Predictions of a model fitted to DFT for materials that may not exist.

crystal, space group, case, functional, remark, result
Bi3AsO7, P-1, S on As's site, ML-hybrid DFT (HSE06), further charges may be stable, (+/0) CTL above the VBM 2.8 eV
SrP15, P-1, -, ML-hybrid DFT (HSE06), -, predicted E_gap 0.0 eV
GeS monolayer on a PtTe2 electrode, -, -, ML-r²SCAN+rVV10 with HSE06 band edges, this method failed a lab check, n-SBH 1.2 eV
3C-SiC(001) contacted by HfGe, -, -, ML-DFT (r2SCAN), -, interfacial energy σ 2.0 J m⁻²